Within ML-DFT-r2SCAN, Sr2Si3O8 (P21/c) is found to have a F_vib(298 K) of 61 meV/atom.
Cu4ScY3 (P4/mmm) was studied in ML-DFT-r2SCAN, where its modulus of elasticity in tension equals 98 GPa.